| Formula | Space group | Functional | Permittivity at 633 nm (ε1) |
|---|---|---|---|
| SrCaScSi | R3m | ML-r2SCAN+rVV10 | -0.6 |